Machine-learning estimates, not calculations

polar orthorhombic HfO2, single F atom replacing O paired with Nb at a site normally held by Hf at nearest-neighbour distance | surrogate HSE06 | binding energy (attraction positive) for F_O(+1) + Nb_Hf(-1) → F_O–Nb_Hf(0) 0.27 eV
4H-SiC, complex of a Cl atom occupying a Si site and P in place of one Si atom | ML-predicted HSE06 | binding energy (positive if they attract) (Fermi level at mid-gap) 0.06 eV
θ-Al2O3 (space group C2/m), nearest-neighbour configuration of Mn at an interstitial site and Mn at a site normally held by Al | surrogate HSE06 | binding energy associated with Mn_Al(+1) + Mn_i(+2) → Mn_Al–Mn_i(+3) -0.07 eV
Hf0.5Zr0.5O2 in hafnia's polar orthorhombic form, with Hf and Zr in alternate (001) planes, complex of the H_i defect and Si substituting for Zr at nearest-neighbour separation | surrogate HSE06 | binding energy at E_F = mid-gap 0.76 eV